Approximate values from a learned model for materials that may not exist.

With ML-HSE, we obtain for KTlGa2I4 (P2/m) an estimated band gap of 2.42 eV.
With ML-HSE, we obtain for Mg4Ga6Te13 (P21) a formation energy of -0.63 eV per atom.
With ML-r2SCAN+U+rVV10 and HSE06, we obtain for Cs1 I3 Mg1 (P63/mmc, hexagonal) an electronic permittivity of 3.52.
Calculations on a two-layer Th2PBr2 slab with ML-r2SCAN+rVV10 (remark: this method failed a lab check) yield a work of separation of 0.234 J/m².